{"formula": "orthorhombic Pt2Mg9Ca3", "sg": "Immm", "xc": "ML-r2SCAN meta-GGA", "C_abs/V of a small sphere in water (700–1350 nm) [μm²/μm³]": 3.18}
{"formula": "tetragonal Cu4In4Y3Sr2As2", "sg": "P4/nmm", "xc": "ML-r2SCAN+rVV10", "C_abs/V of a small sphere in water (700–1350 nm) [μm²/μm³]": 6.44}
{"formula": "tetragonal Ni5HfGe", "sg": "P4/mmm", "xc": "ML-r2SCAN meta-GGA", "C_abs/V of a small sphere in water (700–1350 nm) [μm²/μm³]": 2.35}
{"formula": "cubic GaPtNiNb", "sg": "F-43m", "xc": "ML-r2SCAN meta-GGA", "C_abs/V of a small sphere in water (700–1350 nm) [μm²/μm³]": 4.27}
{"formula": "trigonal Au8Ag3La3", "sg": "P3m1", "xc": "ML-r2SCAN meta-GGA", "C_abs/V of a small sphere in water (700–1350 nm) [μm²/μm³]": 5.02}
{"formula": "orthorhombic AlInCu6", "sg": "Pmm2", "xc": "ML-r2SCAN meta-GGA", "C_abs/V of a small sphere in water (700–1350 nm) [μm²/μm³]": 1.06}
{"formula": "orthorhombic Ga6Rh5Ru", "sg": "Immm", "xc": "ML-r2SCAN meta-GGA", "C_abs/V of a small sphere in water (700–1350 nm) [μm²/μm³]": 6.64}
{"formula": "monoclinic Zn3Cu2Al2", "sg": "C2/m", "xc": "ML-r2SCAN meta-GGA", "C_abs/V of a small sphere in water (700–1350 nm) [μm²/μm³]": 3.28}
{"formula": "TbPt3Al2", "sg": "P6/mmm", "xc": "ML-r2SCAN meta-GGA", "C_abs/V of a small sphere in water (700–1350 nm) [μm²/μm³]": 4.54}
{"formula": "monoclinic Ag6Sc6ZrHf3", "sg": "Pm", "xc": "ML-r2SCAN meta-GGA", "C_abs/V of a small sphere in water (700–1350 nm) [μm²/μm³]": 5.57}
{"formula": "orthorhombic Zn4Pt4V3", "sg": "Immm", "xc": "ML-r2SCAN meta-GGA", "C_abs/V of a small sphere in water (700–1350 nm) [μm²/μm³]": 3.71}
{"formula": "trigonal Al9Ca3GeB2", "sg": "P-3m1", "xc": "ML-r2SCAN meta-GGA", "C_abs/V of a small sphere in water (700–1350 nm) [μm²/μm³]": 4.41}